AlZrO$_{x}$N$_{y}$ glass (Al:Zr = 69:31, O:N = 67:33) | ML-r²SCAN+rVV10 (remark: a learned potential made the glass) | per-atom formation energy -2.67 eV/atom
interface of AgNb$_{0.75}$Ta$_{0.25}$O$_{3}$ with BiScO$_{3}$, pseudomorphic on AgTa$_{0.25}$Nb$_{0.75}$O$_{3}$(001) | an ML model of a dielectric-dependent hybrid with spin–orbit coupling (remark: this method failed a lab check) | valence band offset of AgTa$_{0.25}$Nb$_{0.75}$O$_{3}$ with respect to BiScO$_{3}$ -0.11 eV
tetragonal Sr$_{4}$As$_{2}$O(101)/tetragonal LaCuOSe(100) | ML-r²SCAN+rVV10 (remark: this method failed a lab check) | work of separation W$_{sep}$ 1.13 J m-2
LiY4Cu3 (space group R-3m), Cu and Li on each other's sites, charge: 0 | ML-r2SCAN | defect formation energy E$_{form}$ of a closely spaced antisite pair 0.06 eV
Nb6Si6Bi2Sb4C3 (space group C2/m), (110) surface | ML-r²SCAN+rVV10 | surface energy per unit area 1.33 J m-2
Co$_{7}$Cs$_{8}$Cu$_{16}$PtSe$_{32}$ (space group P1) | ML-r²SCAN+rVV10 | shear modulus μ 12.7 GPa
SiScO$_{x}$N$_{y}$ glass (Si:Sc = 61:39, O:N = 65:35) | an ML model of a learned potential | density 3.09 g cm⁻³
monoclinic BiO$_{2}$(100) on a cubic Cu$_{3}$NbS$_{4}$(110) substrate | ML-r²SCAN+rVV10 with HSE06 band edges | valence band offset of BiO$_{2}$ with respect to Cu$_{3}$NbS$_{4}$ -1.30 eV
Cu(100)/single-layer SnS$_{2}$ | ML-r²SCAN+rVV10 | unrelaxed work of adhesion 3.89 J m-2
Ba$_{0.41}$Ti$_{0.34}$Zr$_{0.25}$O$_{1.59}$ glass | ML-r²SCAN+rVV10 (remark: a learned potential made the glass) | per-atom formation energy -3.43 eV/atom
S5Te2 (space group C2/c) | ML-r²SCAN+rVV10 | predicted energy band gap 1.09 eV
HoRh3N2 (space group P6/mmm) | ML-PBEsol | resistivity ρ at 300 K 41.7 μΩ-cm
amorphous Co59Ni28B13 | ML-r2SCAN (remark: a learned potential made the glass) | per-atom formation energy 0.06 eV/atom
Fm-3m CaO(100) on Cmcm BaZnOS(010) | ML-r²SCAN+rVV10 with HSE06 band edges | valence band offset of CaO with respect to BaZnOS 0.55 eV
H$_{8}$Cr$_{9}$C$_{4}$O$_{15}$F$_{6}$ (space group P1) | ML-HSE06 | predicted energy band gap 3.26 eV
Rb2WBr4F2 (space group C2/m) | ML-r²SCAN+U and HSE06 | static ε$_{r}$ 6.00
cubic LiCl(100) on a cubic Ge(110) substrate | ML-r²SCAN+rVV10 with HSE06 band edges | valence band offset of LiCl with respect to Ge -3.50 eV
CaO$_{6}$Sn$_{2}$ (space group P-31m) | ML-HSE06 | clamped-ion dielectric permittivity ε(∞) 3.49
Au$_{4}$Ca$_{5}$Mg$_{4}$Pd$_{6}$ (space group Pm-3m) | ML-r2SCAN | plasma frequency 5.03 eV
CaSrO2 (space group P4/mmm) | ML-r2SCAN | shear modulus μ 68 GPa
CaGa gate on a-HfO$_{2}$, with 4.5 O/nm² at the interface | ML-r2SCAN (remark: a learned potential made the glass) | unrelaxed W$_{sep}$ 3.08 J m-2
O$_{3}$ScTl (space group R3c) | ML-r2SCAN | electronic dielectric permittivity ε$_{el}$ (r2SCAN meta-GGA) 5.56
B$_{7}$Ge$_{2}$H$_{8}$ (space group I-4) | ML-r²SCAN+rVV10 | effective hole mass 4.8 m_0
SrTlBaMgTaO4(PO4)2 (space group P-3) | ML-r²SCAN+rVV10 | predicted energy band gap 2.73 eV